FeAsF$_{6}$ [R-3], at a temperature of 300 K by ML-r2SCAN+U => lattice thermal conductivity κ$_{l}$ in the absence of isotopic disorder 2.52 W m⁻¹ K⁻¹
Ta$_{5}$ORu$_{4}$ [P4/mmm] by ML-r2SCAN => formation energy -0.60 eV per atom